ML estimates (not calculations):

When GeSi2Te3 in R3m is calculated with ML-optB86b-vdW, the estimated bandgap energy is 0.03 eV.

When Nd3Bi6S8Br3O4 in No. 146 is calculated with ML-DFT (r2SCAN), the hole effective mass is 1.35 mₑ.

When the 3C-SiC(110)–Zr3Cu4Si2 interface is calculated with ML-r2SCAN with HSE06 band edges (remark: this method failed a lab check), the barrier height Φ_Bn is 0.42 eV.

We ran ML-r2SCAN+rVV10 on C16H13NO3S2 in P21 and found that its estimated bandgap energy is 2.93 eV.

We ran ML-r2SCAN+rVV10 on the (01-12) facet of KSr2CaLa2Pt3 in No. 156 and found that its vacuum work function is 2.58 eV.

When Cu5Sn4AsW9 in No. 11 is calculated with ML-DFT (PBEsol), the bulk modulus B is 148 GPa.

When Ge17Si17S66 glass is calculated with an ML model of a learned potential, the dens. is 2.00 g cm⁻³.

When Ge24Ga19Si11S46 glass is calculated with ML-hybrid DFT (HSE06) (remark: a learned potential made the glass), the estimated gap without tail states is 2.15 eV.